According to ML-r²SCAN, tetragonal Zr2PNO5F6 (space group I4_1md, tetragonal) has a hole effective mass mp* of 5.5 m₀.
According to ML-r²SCAN, the (301) surface of Ta2Ge5 (space group C2/c) has a surface energy σ of 1.18 J/m2.